At the ML-r2SCAN level, Tl3Ag2Au3O7F7 [C2/c] shows an estimated band gap of 0.00 eV.

At the ML-r²SCAN with HSE06 band edges level, Se substituting for Sb (SeSb) in NiAgSbO3 [No. 19] (remark: further charges may be stable) shows a transition level above valence band (+1/0) of 1.57 eV.

According to ML-r2SCAN, RbC3O3N7 [No. 4] has a bulk modulus of 13.4 GPa.

According to ML-r²SCAN with HSE06 band edges, Mg on GaN(000-1) (remark: this method failed a lab check) has an electron barrier of 0.60 eV.

At the ML-r²SCAN+rVV10 level, monolayer h-BN in contact with ZrC(100) shows a unrelaxed work of separation of 0.36 J/m².

According to ML-r²SCAN with HSE06 band edges, F substituting for O (FO) in BZO [No. 221] (in the growth regime where the defect forms most readily) (remark: further charges may be stable) has a formation energy with Fermi level in mid gap of -1.41 eV.

According to ML-r2SCAN, 12H-Ru2Cr2Ba6Na2O17 has a shear modulus of 39.1 GPa.

According to ML-r2SCAN, amorphous Zn0.74Ga0.18W0.08O1.25 (remark: a learned potential made the glass) has a static dielectric constant of 13.4.

According to ML-r²SCAN with HSE06 band edges, a P-on-Bi antisite defect (PBi) in bismuth(III) phosphate [No. 141] (remark: further charges may be stable) has a transition level above valence band (0/-1) of 4.16 eV.

According to ML-r2SCAN, Gd2IBrF4 [No. 6] has a shear modulus of 21.0 GPa.

According to ML-HSE06, the (001) surface of Ag2BeGeSe4 [I-42m] (from the bulk band edges) has an ionization potential of 4.90 eV.

At the ML-r²SCAN+rVV10 level, monolayer phosphorene in contact with NbC(100) shows a unrelaxed work of separation of 0.92 J/m².

At the ML-r2SCAN level, amorphous Ni66P29Ca5 (remark: a learned potential made the glass) shows a density of 6.89 g/cm³.

According to ML-r²SCAN+rVV10, P63/mmc Tl(10-10) on P21/c LaTaO4(100), fit 3 (remark: this method failed a lab check) has a work of separation of 0.55 J/m².

According to ML-HSE06, scheelite yttrium orthophosphate(001) (from the bulk band edges) has an ionization potential of 8.70 eV.

At the ML-r2SCAN level, amorphous Hf80Al12Si8 oxynitride with 46% N (remark: a learned potential made the glass) shows a static dielectric constant of 21.3.

According to ML-r2SCAN, ordered Ba4Al1.5In1.5Sn [No. 25] (remark: without LO-TO splitting) has a top optical phonon of 273 cm⁻¹.

According to ML-HSE06 with spin-orbit coupling where it matters, over all directions, AlY7O12 [No. 15] has a mean electron mass of 0.60 electron masses.

According to ML-r²SCAN+rVV10, monolayer PtTe2 in contact with Cr(110) has a unrelaxed work of separation of 2.00 J/m².

At the ML-r2SCAN level, Lu3Zr on amorphous HfO2 (remark: a learned potential made the glass; this method failed a lab check) shows an effective work function of 3.33 eV.

At the ML-r²SCAN+rVV10 level, P2Te2S [No. 2] (at 300 kelvin) shows an isotopically pure lattice thermal conductivity of 1.28 W/(m K).

According to ML-HSE06, W3FrCl9 [No. 36] has an estimated band gap of 1.65 eV.

At the ML-r²SCAN with HSE06 band edges level, Hf substituting for Nb (HfNb) in barium metaniobate [No. 55] (in the growth regime where the defect forms most readily) (remark: further charges may be stable) shows a formation energy with Fermi level in mid gap of -0.21 eV.

At the ML-r2SCAN level, Pm3Si5(100) [No. 43] shows a surface energy of 0.99 J/m².

At the ML-r²SCAN+rVV10 with HSE06 band edges level, cubic ZnS(111)A/cubic GaAs(111)B, fit 4 shows a valence offset (film less substrate) of -1.42 eV.

According to ML-r2SCAN, Th2CSe [No. 166] has a plasma frequency of 3.80 eV.

At the ML-r²SCAN+rVV10 with HSE06 band edges level, cubic LuS(100)/vacancy-ordered double perovskite Cs2ZrCl6(110) (remark: this method failed a lab check) shows an electron barrier of 0.37 eV.

At the ML-r²SCAN+U, with HSE06's ε∞ level, CrYBi2O6 [No. 146] shows a static permittivity of 36.8.

At the ML-r2SCAN level, Ba2La2ZnMo2O12 [Pnma] shows a static permittivity of 32.8.

According to ML-r2SCAN, amorphous S74Sr26 oxide (remark: a learned potential made the glass) has an estimated gap with tail states of 4.17 eV.

According to ML-r2SCAN, BiI3O9 [No. 14] has an electronic permittivity by r2SCAN of 4.36.

According to ML-r²SCAN+U, Cr2BiAcO6 [No. 146] has an energy of formation of -2.51 eV per atom.